ML-r2SCAN+rVV10 shifted to the HSE06 gap gives KNaCeBr6 [P3m1] a direct optical absorption coefficient α at λ = 589 nm of 0.0 per μm.